Estimates for ideal, clean interfaces

ML-predicted r²SCAN+rVV10 gives cubic TiRu(100) deposited on tetragonal SnO(001) (remark: this method failed a lab check: work of separation) a W_sep of 1.92 J m-2.
ML-predicted r²SCAN+rVV10 predicts that Pa-3 PtAs2(110) on Ia-3d Y3Al5O12(110) has a W_sep of 1.34 J m-2.
ML-predicted r²SCAN+rVV10 predicts that CaF2-type NiSi2(110) deposited on cubic CdTe(110) (remark: this method failed a lab check: work of separation) has a W_sep of 0.58 J m-2.
ML-predicted r²SCAN+rVV10 predicts that rhombohedral Bi(0001) deposited on InSe(0001) [P63/mmc] (remark: this method failed a lab check: work of separation) has a W_sep of 0.26 J m-2.